Output of a DFT surrogate for materials that may not exist.

tetragonal Sc3Mg4Ag [P4/mmm]
functional: ML-DFT-r2SCAN
square root of the mean-square Fermi velocity: 3.71 ×10⁵ m/s